Within ML-r²SCAN+rVV10, CsCu2I3 in Cmcm is found to have an effective mass of electrons of 0.31 mₑ.

rhombohedral La₂CaSnO₆ in R3̄, no. 148 was studied in ML-r2SCAN, where its effective mass of electrons equals 0.76 mₑ.

monoclinic C₁₂H₁₅BN₂ in P2₁/m, no. 11 was studied in ML-r²SCAN+rVV10, where its effective mass of electrons equals 4.2 mₑ.

Within ML-r2SCAN, orthorhombic Ca₂U₂Ti₃Ge₆O₂₀ in Pca2₁, no. 29 is found to have an effective mass of electrons of 16.4 mₑ.